Surrogate-model predictions for real and hypothetical materials (not first-principles results).

When B5C3N4 [R-3m] is calculated with ML-DFT (r2SCAN), the predicted band gap is 0.1 eV.